Q: What does ML-HSE06 give for Al on Ge's site in Cd2ZnGeS4 (I-42m) (remark: further charges may be stable)?
A: The (0/1−) defect level above the top of the valence band is 1.29 eV.

Task: estimate the ML-r²SCAN result for Y2ScO4 (P2/c).
Answer: modulus of rigidity 73 GPa

Q: What does ML-r2SCAN+rVV10 give for AsH6NO4 (P-1)?
A: The electron effective mass m* is 0.61 m_e.

Task: estimate the ML-DD-RSH-CAM result for a platinum-on-barium antisite in Ba4PtGe2O10 (#64) (remark: further charges may be stable).
Answer: (1+/0) defect level above the top of the valence band 1.63 eV